| formula | space group | theory | modulus of elasticity in shear [GPa] |
|---|---|---|---|
| Y3AgZn8 | No. 160 | ML-r2SCAN | 35.3 |
| Sc6InP2Se3 | No. 12 | ML-PBEsol | 51 |